Note: every value here is a machine-learned estimate of the named method's result; none was calculated or measured. Some random noise has been added.

Next is the interface between Hf(0001) and Hf-ended HfB2(0001) (aluminium diboride structure) containing an amount of Al equivalent to 0.86 ML (remark: this method has passed no lab check, and failed one on pairs that react), where ML-estimated r2SCAN+rVV10 puts the relaxed separation work (lower of the values for leaving the impurity on the film or on the substrate) at 4.0 J/m².
The predicted pairing energy (isolated neutral defects minus neutral pair, positive if bound) for the nearest-neighbour pair of the La-on-Ge substitution and the Ni_Si substitutional defect in SiGe, using ML-estimated HSE06, is 1.4 eV.
Estimated work of separation (relaxed, with the impurity staying on whichever surface gives the lower energy) for Ir(111)/polar orthorhombic hafnia-type HfO2(110) with an amount of H equivalent to 0.18 ML between film and substrate (remark: this method failed a lab check: a work of adhesion's change between two substrates) (ML-estimated r2SCAN+rVV10): 1.6 J/m².
Next is a complex of the B interstitial and Na at an interstitial site at nearest-neighbour separation in Ge, where ML-estimated HSE06 puts the pair binding energy (neutral charge states, negative if unbound) at 1.3 eV.
As for an interface between ErBi (relaxed from COD 1539423) and Si(110) containing interstitial Zn (remark: an idealized interface), the dopant segregation energy with ML-estimated r2SCAN comes out at about -2.42 eV.
